Surrogate-model predictions

Q: What does surrogate r2SCAN+rVV10 give for ZrH₂(112) (I4/mmm) on top of GeAsSe(001) (Pnna) (remark: this method failed a lab check: work of separation)?
A: The W_sep is 0.96 J/m2.